Output of a DFT surrogate for possibly hypothetical materials:

[ML-r²SCAN and r²SCAN+rVV10] La3AlSe6 (lanthanum aluminum selenide) (space group Cmc2_1): static k value = 13.0